Estimates, from a fitted model

ML-estimated band gap energy [eV]
NaInGeSe4, 2.33
LiZn0.3Cd0.7BiS3, 1.56
Cs2.92NaNb0.08Sn3Se8, 2.05
Dy0.25La0.75H2.9 (space group Fm-3m, cubic), 2.02
As0.94P0.06S, 2.35
ordered AlSe0.5S0.5, 2.45
K2CoO2, 2.34
Li2CdSn0.8Mn0.2S4, 2.68
CdCu2S2, 1.61
H2PbO2S2N2Cl2, 3.46
Tl2Si3(SbS5)2, 2.31
EuCuPSe4, 1.84
Hf0.2Ti0.8Se2, 0.09
Cu1.51Bi0.49O (space group Pn-3m, cubic), 1.33
Ca4MgZnP4, 1.93
Eu3Tl6TeCl13, 2.35
Tm1.94Bi0.06O3, 4.98
MnPPbO4, 3.55
Mg3Bi0.61Sb1.39, 0.33
Bi2P3H3O9, 3.63
Be2F7Rb3, 9.91
LiIn2RbSe4, 2.43
Ti0.94V0.06O2, 3.08
Mg2Ge0.28Si0.72, 0.75
SnGe2Bi6Te12, 0.20
Be0.5Hg0.5Al2S4, 3.28
CdFe4NiO8, 1.86
ErPdSb, 0.22
Ga0.97CuSn0.03S2, 2.39
K2Cu3O4, 1.58
H12N6Na2Sn (space group R-3, rhombohedral), 3.53
Te0.8Se0.2O2, 3.52